Approximate values: calculated results with some random noise added.

Result for the H_i–Ca_Hf pair in monoclinic HfO2 (P2_1/c, #14) (remark: the host may rearrange around Ca_Hf–H_i(+1)), approximate HSE06 level, (1-/1+) thermodynamic transition level above the valence band edge: 0.57 eV.
The approximate r²SCAN+rVV10 with HSE06 band edges prediction for the valence-band edge of Ag2GeS3 above that of YF3 of Cmc21 Ag2GeS3(110) on Pnma YF3(010) is 5.1 eV.
Estimated (3-/1-) thermodynamic transition level below the conduction band edge for N on As's site next to a vacancy of As in zinc-blende GaAs (F-43m) (remark: N_As–v_As(-3) can rearrange into a lower defect; N_As–v_As can rearrange into a lower defect; at or just beyond a band edge in HSE06) (approximate HSE06): 0.19 eV.
Property: electron barrier height; system: NbCr2 on AlGaAs2(001) (remark: this method failed its lab check); approximate r²SCAN with HSE06 band edges value: 0.8 eV.
With exchange and correlation described by approximate r2SCAN, the migration energy in the (0 0 1) plane for migration of the Mg_Ti–V_Ti pair in hcp Ti is 0.83 eV.
The conduction-band edge of PbI2 above that of BiClTe obtained with approximate r²SCAN+rVV10 with HSE06 band edges for 1L-PbI2/1L-BiClTe is 0.5 eV.
Result for substitutional Al on Si site 1 of plane 4, with 4 Si nearest neighbors, in sample 1 of an amorphous Mo0.33Si0.67 contact to Si, approximate r²SCAN (VASP, relaxed) level, ΦBn shift: about 0.66 eV.
If you need the bulk-to-interface segregation energy ΔE_seg (Si0.5Ge0.5 bulk reference) for an interstitial O atom at the Si0.5Ge0.5-on-Si(111) interface (1.95 x 10^14 cm^-2) (remark: the alloy is an ordered stand-in), approximate HSE06 gives 0.11 eV.
Turning to the point defect N_O in bixbyite Y2O3, the approximate PBE0 (2+/4+) thermodynamic transition level above the valence band edge amounts to about 1.28 eV.
For the binding energy (Au_Si⁰ + Bi_Si¹⁺ -> (Au_Si-Bi_Si)¹⁺, isolated defects minus complex) of the Bi_Si–Au_Si pair in Si-I, approximate HSE06 yields 0.37 eV.
[approximate HSE06] The binding energy (neutral defects, isolated defects minus complex) for the Mg_Ti–F_O pair in tetragonal TiSrO3 (I4/mcm, #140) (remark: sensitive to the host's soft mode; the perfect host can distort, which the reference lacks; the host may rearrange around Mg_Ti(0)) is about 2.4 eV.
Result for B on Ge's site next to interstitial F in zinc-blende SiGe (F-43m, an ordered alloy) (remark: B_Ge–F_i can rearrange into a lower defect), approximate HSE06 level, metastable (2-/1-) thermodynamic transition level above the valence band edge: 0.1 eV.
The approximate r²SCAN+rVV10 with HSE06 band edges data give the valence-band edge of ZnGeP2 above that of Sr2GeSe4 for I-42d ZnGeP2(110) on Ama2 Sr2GeSe4(100) as about 0.89 eV.
